Rough figures, taken from calculations and perturbed at random

According to approximate HSE06, the Al–Hf complex (AlSi–HfSi) in beta-Si₃N₄ (remark: some electrons of Al_Si–Hf_Si(-2) may be the host's own) has a binding energy (positive if they attract) (Al_Si(-1) + Hf_Si(-1) → Al_Si–Hf_Si(-2)) of -0.29 eV.
At the approximate HSE06 level, the Be–vacancy complex (BeGa–VGa) in wurtzite GaN [P6₃mc] (remark: Be_Ga–v_Ga can rearrange into a lower defect) shows a binding energy (positive if they attract) (Be_Ga(-1) + v_Ga(-1) → Be_Ga–v_Ga(-2)) of 0.09 eV.
At the approximate HSE06 level, C on Si's site next to Ti on Si's site in 4H-SiC [P63mc] shows a binding energy (positive if they attract) (C_Si(0) + Ti_Si(0) → C_Si–Ti_Si(0)) of -0.01 eV.
At the approximate HSE06 level, N on P's site next to O on P's site in zinc-blende InP [F-43m] shows a binding energy (positive if they attract) (between neutral defects) of 0.33 eV.
At the approximate HSE06 level, the Ca–H complex (Ca_Hf–Hᵢ) in monoclinic HfO₂ [P2₁/c] (remark: the host may rearrange around Ca_Hf–H_i(+2); the host may rearrange around Ca_Hf(0)) shows a binding energy (positive if they attract) (Ca_Hf(0) + H_i(+1) + h⁺ → Ca_Hf–H_i(+2)) of 0.3 eV.
According to approximate HSE06, the Sn–vacancy complex (SnSi–VSi) in α-quartz SiO₂ [P3₂21] (remark: Sn_Si–v_Si(0) may not be converged; Sn_Si–v_Si can rearrange into a lower defect) has a binding energy (positive if they attract) (Fermi level at the valence band's top) of 1.39 eV.
According to approximate HSE06, a tungsten divacancy (VW–VW) in 2H-WS₂ [P6₃/mmc] (remark: v_W–v_W(-2) may not be converged) has a binding energy (positive if they attract) (v_W(-1) + v_W(-1) → v_W–v_W(-2)) of 1.82 eV.
According to approximate HSE06, Li on Zn's site next to Sn on In's site in InGaZnO4 [P2/m] (an ordered alloy) has a binding energy (positive if they attract) (Li_Zn(-1) + Sn_In(+1) → Li_Zn–Sn_In(0)) of 0.24 eV.